Estimates for ideal, clean interfaces

ML-r2SCAN+rVV10 predicts that C2/c Nb<sub>2</sub>O<sub>5</sub>(111) on top of F-43m BeSe(110) has a work of separation (WoS) of 0.59 J/m².
ML-r2SCAN+rVV10 gives Fd-3m SrPd<sub>2</sub>(110) on top of Pm-3m Na<sub>3</sub>OCl(110) (remark: this method failed a lab check: work of separation) a work of separation (WoS) of 0.88 J/m².
ML-r2SCAN+rVV10 predicts that I4<sub>1</sub>/amd TbAsO<sub>4</sub>(100) on top of Cmc2<sub>1</sub> K<sub>2</sub>S<sub>3</sub>(110) has a work of separation (WoS) of 0.59 J/m².
ML-r2SCAN+rVV10 predicts that I4/m Ti<sub>4</sub>O<sub>5</sub>(100) on top of P6<sub>3</sub>/mmc V<sub>2</sub>GaC(0001) has a work of separation (WoS) of 3.31 J/m².
ML-r2SCAN+rVV10 predicts that I4/mcm Ni<sub>2</sub>B(110) on top of P6<sub>3</sub>mc CdSe(10-10) (remark: this method failed a lab check: work of separation) has a work of separation (WoS) of 2.02 J/m².
ML-r2SCAN+rVV10 gives Pm-3m YPt3(110) on P-3m1 ZrTe2(0001) a work of separation (WoS) of 1.65 J/m².
ML-r2SCAN+rVV10 gives P6/mmm YCo<sub>5</sub>(10-10) on top of P4<sub>2</sub>/nmc Nb<sub>4</sub>O<sub>5</sub>(100) a work of separation (WoS) of 4.41 J/m².
ML-r2SCAN+rVV10 gives Pbcn Mo<sub>2</sub>C(111) on top of R-3c AlF<sub>3</sub>(10-14) (remark: this method failed a lab check: work of separation) a work of separation (WoS) of 0.87 J/m².
ML-r2SCAN+rVV10 predicts that I-4 ZnIn<sub>2</sub>Se<sub>4</sub>(100) on top of I4/mmm Ba<sub>2</sub>ZrO<sub>4</sub>(001) has a work of separation (WoS) of 0.26 J/m².
ML-r2SCAN+rVV10 predicts that Fm-3m TiN(100) on top of I-42d ZnGeAs<sub>2</sub>(100) (remark: this method failed a lab check: work of separation) has a work of separation (WoS) of 1.05 J/m².
ML-r2SCAN+rVV10 gives I4/mcm CuAl<sub>2</sub>(211) on top of F-43m ZnTe(110) (remark: this method failed a lab check: work of separation) a work of separation (WoS) of 0.74 J/m².
ML-r2SCAN+rVV10 gives Im-3m Nb(100) on top of Pm-3m VIr<sub>3</sub>(100) a work of separation (WoS) of 5.27 J/m².